Surrogate-model predictions

According to estimated r²SCAN+rVV10, the NaInS2 (10-14)/Ca3WO6 (010) interface has a work of separation (WoS) of 0.94 J/m².
At the estimated r²SCAN+rVV10 level, C2/c LiTa3O8(110) on Immm RbO(001) shows a work of separation (WoS) of 0.58 J/m².
According to estimated r²SCAN+rVV10, the Nb2GaC (0001)/MgPSe3 (0001) interface (remark: this method failed a lab check: work of separation) has a work of separation (WoS) of 3.52 J/m².
At the estimated r²SCAN+rVV10 level, the MnPt (110)/In (101) interface shows a work of separation (WoS) of 2.33 J/m².